Estimated by a model fitted to DFT

Task: estimate the ML-HSE06 hybrid DFT result for the As_O-Lu_Hf complex in monoclinic hafnium dioxide (space group P21/c).
Answer: pair binding energy for As_O[+5] + Lu_Hf[-1] -> (As_O–Lu_Hf)[+4] (positive means attraction) 1.51 eV